Machine-learning estimates, not calculations

## 3C-silicon carbide (No. 216), vacancy-mediated Nb diffusion on the Si sublattice, q = 0
surrogate DFT-r2SCAN results
migration barrier: 4.83 eV

## AlAs (F-43m), Cd migration by the vacancy mechanism, zinc-blende, on Al's site, paired with a vacancy of Al, charge -4
ML-predicted DFT-HSE06 results
migration barrier: 1.83 eV